Approximate values from a learned model for real and hypothetical materials (not first-principles results)

We ran ML-r²SCAN+rVV10 on CaInF5 in Immm and found that its K_0 is 75 GPa.

We ran an ML model of a dielectric-dependent hybrid+SOC on a β-Al0.5In0.5GaO3/β-AlIn0.25Ga0.75O3 heterostructure on β-In0.25Ga1.75O3(010) (remark: this method failed a lab check) and found that its valence band discontinuity ΔE_v (positive if higher in β-Al0.5In0.5GaO3) is 0.25 eV.

When ScZnIn (210) in F-43m is calculated with ML-r2SCAN, the surface energy σ is 1.39 J/m^2.

We ran ML-HSE06 on Na2Li2MgCdCl8 in Fd-3m and found that its estimated band gap is 5.57 eV.

When ScZr4Ge3 in I4/mcm is calculated with ML-r2SCAN, the room-temperature resistivity is 96 uOhm cm.

We ran ML-r²SCAN+rVV10 on La (001) bonded to W-terminated W2B (001) (CuAl2 structure) (remark: this method failed a lab check) and found that its reversible work per unit area to separate the interface into two free surfaces is 3.02 J/m^2.

We ran ML-r2SCAN on Ti2Ir4ZnSi3 in P-4m2 and found that its shear modulus of elasticity is 63 GPa.

We ran ML-r2SCAN on the (11-1) surface of LiZn3InS5 in C2 and found that its valence band maximum below the vacuum level is 6.31 eV.

When CoIr3Si2 in P321 is calculated with ML-r2SCAN, the shear modulus of elasticity is 89 GPa.

When amorphous Ge33Se42S10Te15 is calculated with ML-r²SCAN+rVV10 (remark: a learned potential made the glass), the elastic modulus (E) is 18.3 GPa.

When an antimony dopant on a selenium site in Bi2S2Se in R-3m is calculated with ML-DD-RSH-CAM (remark: further charges may be stable), the trap level E_t − E_v (0/+) is 0.59 eV.

We ran ML-r²SCAN+rVV10 on amorphous Zr–W–Nb–O (12.1 at.% Zr, 10.1 at.% W, 6.6 at.% Nb and 71.1 at.% O) (remark: a learned potential made the glass) and found that its formation energy is -2.88 eV/atom.

When 1L-PtS2 contacted by Zn (10-10) is calculated with ML-r²SCAN+rVV10 with HSE06 band edges (remark: this method failed a lab check), the φ_Bn is 0.78 eV.

When amorphous Hf–La–Ti–Si–O (17 at.% Hf, 12 at.% La, 3.2 at.% Ti, 3.2 at.% Si and 64.7 at.% O) is calculated with ML-r²SCAN+rVV10 (remark: a learned potential made the glass), the formation energy is -3.67 eV/atom.

When Ba3Al2Sb4 in Pnma is calculated with ML-r²SCAN and r²SCAN+rVV10, the electronic dielectric constant is 10.2.

When Tb3Sc2Te in C2/c is calculated with ML-r²SCAN+rVV10, the enthalpy of formation is -0.47 eV/atom.

We ran ML-r2SCAN on amorphous Sn–Zr–O (28.7 at.% Sn, 4.7 at.% Zr and 66.7 at.% O) (remark: a learned potential made the glass) and found that its static relative permittivity is 15.5.

We ran ML-r²SCANh on Lu3Al2B3O12 in Ia-3d and found that its enthalpy of formation is -3.38 eV/atom.

When Sc8RuBi2 in Immm is calculated with ML-r2SCAN, the K_0 is 69 GPa.

We ran ML-r²SCAN+U on the neutral oxygen vacancy in Na5Ni2Fe5O12 in C2 (in the oxygen-rich limit) and found that its defect formation enthalpy ΔH_f is 4.11 eV.

We ran ML-r2SCAN on Sr3CrO6 in Cmc21 and found that its shear modulus of elasticity is 21.4 GPa.

When Sr5Zr3F22 in P21212 is calculated with ML-r2SCAN (remark: without LO-TO splitting), the top zone-centre optical mode is 567 1/cm.

We ran ML-r2SCAN on amorphous Nb–P–Si–Y–O (11 at.% Nb, 9.2 at.% P, 6.1 at.% Si, 4.3 at.% Y and 69.3 at.% O) (remark: a learned potential made the glass) and found that its static relative permittivity is 10.5.

When Ca3SO6 in R-3 is calculated with ML-r2SCAN, the conduction-band effective mass is 0.73 mₑ.